Surrogate-model predictions

the B-terminated vanadium diboride (0001) (aluminium diboride type)/aluminum(001) interface was studied in ML-r2SCAN+rVV10 (remark: this method has passed no lab check, and failed one on pairs that react), where its work of separation (WoS) equals 3 J/m^2.

Pnma chrome carbide (101) with a Fm-3m silver(100) overlayer was studied in ML-r2SCAN+rVV10, where its work of interfacial separation equals 2.4 J/m^2.

Fd-3m ScNi2(111) with a R32 trinickel diselenide (10-11) overlayer was studied in ML-r2SCAN+rVV10, where its work of interfacial separation equals 3 J/m^2.

I4/mmm Ba3In2O6(001) with an I41/amd BaCu2O2(001) overlayer was studied in ML-r2SCAN+rVV10, where its work of interfacial separation equals 1.7 J/m^2.